Estimates, from a fitted model

Columns: ML-estimated fundamental band gap [eV]; ML-estimated bulk modulus [GPa]; ML-estimated highest phonon frequency [cm⁻¹]
Cu2CdGeS1.15Se2.85: 1.52 67 347
Gd3CuGeS7: 2.50 72 419
TbH3: 2.51 85 1524
Mg0.92Zn0.08CuF4: 4.55 81 615
SmCa3P3: 1.19 59 317
Nd2BaS4 (Pnma): 2.80 62 310
CsPbI0.77Cl2.23: 2.44 17.1 165
CsTb9Ba4Se18: 1.97 49.1 209
SrP0.75As0.25O3F: 6.13 72 1192
YNa3S3: 3.41 39.2 296
LiRb2As3S6: 2.22 17.3 446
KNd0.75Y0.25Te2: 2.16 28.4 160
Bi2Se2.7O0.3: 0.44 48.5 272
Ta2Rb3PS11: 2.25 17.7 589
Cs2SnBr2.3Cl3.7: 3.83 10.5 293
BaGa2F8: 7.80 47.7 651
Ni3VS6 (P6322): 0.14 75 423
Zr2NiS3.92Te0.08 (Fdd2): 0.62 81 374
Na3TeBr: 3.05 21.1 181
Cu2HgGe0.2Si0.8S4: 1.77 81 527
Sr2MnGe2Te6O: 1.12 30.8 461
In0.05Ga0.9As0.1P0.95: 2.15 83 383
Pb6.58Cu0.42H4N2Te2S: 0.82 30.3 1395
ZnBa2Se2Cl2: 3.19 36.1 270